Surrogate-model predictions

estimated r²SCAN+rVV10 run on cubic YIr2(110) on tetragonal Sn(101) finished: work of separation = 3.3 J/m²
estimated r²SCAN+rVV10 run on hexagonal NiAs(10-10) on hexagonal Ru(10-10) finished: work of separation = 3.3 J/m²
estimated r²SCAN+rVV10 run on Fd-3m SrPd2(111) on Fm-3m Ag(100) finished: work of separation = 1.8 J/m²
estimated r²SCAN+rVV10 run on cubic ScPt(111) on hexagonal CrSb(0001) finished: work of separation = 2.1 J/m²
estimated r²SCAN+rVV10 run on orthorhombic Nb2C(100) on orthorhombic Ca2Ge(001) (remark: this method failed a lab check: work of separation) finished: work of separation = 2 J/m²
estimated r²SCAN+rVV10 run on cubic TaIr3(110) on hexagonal Cd(10-10) finished: work of separation = 3.5 J/m²
estimated r²SCAN+rVV10 run on tetragonal CuAu(110) on cubic CuCl(110) (remark: this method failed a lab check: work of separation) finished: work of separation = 1 J/m²
estimated r²SCAN+rVV10 run on Fm-3m GeTe(110) on Fm-3m Rb2PtCl6(110) finished: work of separation = 0.2 J/m²
estimated r²SCAN+rVV10 run on cubic YB12(110) on W(110) [Pm-3n] finished: work of separation = 6.8 J/m²
estimated r²SCAN+rVV10 run on cubic GaP(111)A on cubic ZnS(111)A finished: work of separation = 1.1 J/m²
estimated r²SCAN+rVV10 run on Fm-3m K2S(111) on P63mc CdSe(0001)A finished: work of separation = 0.4 J/m²
estimated r²SCAN+rVV10 run on cubic LaSe(100) on hexagonal BaAgP(10-10) (remark: this method failed a lab check: work of separation) finished: work of separation = 0.9 J/m²
estimated r²SCAN+rVV10 run on Au(001)/CdF2(111) (remark: this method failed a lab check: a work of adhesion's change between two substrates) finished: work of separation = 0.6 J/m²
estimated r²SCAN+rVV10 run on tetragonal V3S(110) on tetragonal TaRu(110) finished: work of separation = 3.8 J/m²
estimated r²SCAN+rVV10 run on orthorhombic HfSi(001) on tetragonal Ta2Ni(110) finished: work of separation = 3.9 J/m²
estimated r²SCAN+rVV10 run on Fd-3m YNi2(111) on Fm-3m ThP(100) finished: work of separation = 2.3 J/m²
estimated r²SCAN+rVV10 run on cubic Fe(100) on tetragonal Nb3B2(100) finished: work of separation = 4.9 J/m²
estimated r²SCAN+rVV10 run on P6/mmm La10Si8O3(10-10) on Fm-3m Al(111) finished: work of separation = 1.7 J/m²
estimated r²SCAN+rVV10 run on orthorhombic Sb2S3(100) on orthorhombic Au2O3(110) finished: work of separation = 1.4 J/m²
estimated r²SCAN+rVV10 run on Au(001)/TiSi(001) (remark: this method has passed no lab check, and failed one on pairs that react) finished: work of separation = 2.7 J/m²
estimated r²SCAN+rVV10 run on tetragonal Ti5Te4(100) on rhombohedral RbHoO2(10-14) (remark: this method failed a lab check: work of separation) finished: work of separation = 0.3 J/m²
estimated r²SCAN+rVV10 run on Pnma Co2Si(001) on Pnma ScAlO3(100) (remark: this method failed a lab check: work of separation) finished: work of separation = 1.7 J/m²
estimated r²SCAN+rVV10 run on cubic PaAs(100) on orthorhombic Sr2SnS4(100) (remark: this method failed a lab check: work of separation) finished: work of separation = 1 J/m²
estimated r²SCAN+rVV10 run on P6222 NbSi2(10-11) on P21/m Zn3Mo2O9(001) (remark: this method failed a lab check: work of separation) finished: work of separation = 1.1 J/m²
estimated r²SCAN+rVV10 run on Pa-3 PtAs2(110) on Pm-3m BaZrO3(110) finished: work of separation = 1.3 J/m²
estimated r²SCAN+rVV10 run on cubic Au(100) on hexagonal CdS(0001)B (remark: this method failed a lab check: work of separation) finished: work of separation = 1 J/m²
estimated r²SCAN+rVV10 run on La(001) on Mo2C(110) (ζ-Fe2N structure) (remark: this method has passed no lab check, and failed one on pairs that react) finished: work of separation = 3.1 J/m²
estimated r²SCAN+rVV10 run on Cu(001)/NbSi2(0001) (remark: this method has passed no lab check, and failed one on pairs that react) finished: work of separation = 3.6 J/m²
estimated r²SCAN+rVV10 run on Fd-3m MgCu2(100) on P-31c Ti6O(10-10) finished: work of separation = 3.7 J/m²
estimated r²SCAN+rVV10 run on P63/mmc AuSn(10-11) on P4/mcc TaTe4(100) finished: work of separation = 0.7 J/m²
estimated r²SCAN+rVV10 run on P41212 Ti5Si4(001) on R-3m PtCoO2(11-20) finished: work of separation = 4.1 J/m²
estimated r²SCAN+rVV10 run on cubic KMgH3(110) on tetragonal MgSiAs2(110) finished: work of separation = 0.9 J/m²